Surrogate-model predictions for materials that may not exist (not first-principles results).

Q: What does ML-r²SCAN give for monoclinic InAlLi2Si4As8 [C2, No. 5]?
A: The optical dielectric constant calculated with r2SCAN is 9.9.